Estimates, from a fitted model

Columns: ML-estimated thermal conductivity [W/(m K)]; ML-estimated Debye temperature [K]; ML-estimated volume modulus [GPa]; ML-estimated atomic volume [Å³]; ML-estimated Young's modulus [gigapascals]
LiNiSb2F13: 1.7 300 24.3 13.05 47
Zr₀.₇₂Ti₀.₂₈CoSb: 12 390 133 18.13 200
Al₀.₉₅In₀.₀₅N: 30 880 202 10.68 300
KAlBr₄: 0.58 130 10.1 34.7 13
CdF: 4.6 220 60 16.32 52
FeAsRh: 5.3 290 155 13.80 150
LiFeSe2: 4.4 220 32.9 21.6 34
Ba3Ni (Im-3): 1.1 110 12.6 46.3 15
Hf₀.₂Zr₀.₈: 19 250 93 23.0 100
Fe₈Si₃O₁₅: 3.2 510 145 10.83 140
Mn₆Co₁₆Si₇: 24 490 216 11.29 260
Na₂TeF₆: 1.2 270 27.4 14.58 37
RbBaF₃: 1.9 240 38.0 22.0 45
Ca₅Ga₂Sb₆: 1.4 240 43.9 28.9 62
SrLi(ScO₂)₃: 2.6 580 127 12.02 190
MgSiMoO₆: 3.7 490 83 12.09 120
Rb3Bi2Br6Cl3: 0.27 140 14.8 35.3 19
Ca3Gd2(PS4)4: 1.1 280 41.4 22.8 48
FeSnP (P4/nmm): 12 410 112 16.32 180
Zn₀.₇Mg₀.₃F₂: 6.0 460 98 11.30 110
YAuSb: 1.9 230 80 23.6 100
LaTaSr₄O₈: 1.3 380 105 15.80 140
Mg(AlTe₂)₂ (I4̄, No. 82): 2.3 210 31.9 31.4 42
TeO: 4.3 220 33.5 18.92 58
K₂Na₂GeS₄: 1.0 240 22.1 25.8 26
SnS₀.₀₃Se₀.₉₇: 1.4 190 33.1 26.6 46
As₂Pd₃Se₉: 2.7 160 20.3 24.4 30
TlBi3P2O8: 1.4 250 56 15.66 68
CoPtBi: 7.7 190 127 17.49 100
Cu₃NbS₃.₉₅Se₀.₀₅: 3.9 290 43.0 20.4 62
Li₀.₆Ge₀.₂₅Sn₁.₇₅As₂: 1.6 240 43.5 25.6 57
AgSbS₁.₉₆Se₀.₀₄: 0.37 170 28.0 23.1 30